Predictions of a model fitted to DFT for possibly hypothetical materials

[ML-r²SCAN] Hf2Ni on Si(001), with interfacial Ge: interfacial energy σ = -0.08 J/m^2